Surrogate-model predictions

Calculations on Mn on Hf's site next to interstitial Li in monoclinic HfO2 [P21/c] with ML-HSE (remark: shallow levels aren't counted) yield a transition level above valence band (+2/+1) of 0.8 eV.